Estimated by a model fitted to DFT

With estimated HSE06, we obtain for substitutional Be on the Al sublattice paired with a Zr atom occupying an Al site in α-Al2O3 in R-3c (remark: shallow levels aren't counted) a -1/-2 charge-state transition energy above the VBM of 7.78 eV. Calculations on Fe substituting for Ga paired with Si substituting for Ga in β-Ga2O3 with surrogate HSE06 (remark: shallow levels aren't counted) yield a +1/0 thermodynamic level (from VBM) of 3.34 eV.